Formula; Symmetry; Theory; Predicted Eg [eV]
Rb2CuBr4; Cmce; ML-r²SCAN+U+rVV10; 0.85